Neural-network predictions for known or invented materials (not calculations):

formula & space group & theory & predicted band gap [eV] \\
\hline
Hf1 Nb15 & Pm-3m & ML-DFT (PBEsol) & 0.00 \\
Sr12Ca4Ag9Ir4Au3 & P4/nmm & ML-r2SCAN meta-GGA & 0.00 \\
As1 Ge2 Te3 & Immm & ML-r2SCAN+rVV10 & 0.00 \\
Sr7La7Nb7V8Sb2O48 & P-1 & ML-r2SCAN+U+rVV10 & 0.84 \\
Au2 Pt1 Sr1 & Pmmn & ML-r2SCAN meta-GGA & 0.00 \\
Ca1 Co5 Mn2 & R-3m & ML-DFT (PBEsol) & 0.00 \\
B1 Cr1 V1 & Fmmm & ML-r2SCAN meta-GGA & 0.00 \\
Ag12 Pd5 Sc1 Sr3 & P2 & ML-r2SCAN meta-GGA & 0.00 \\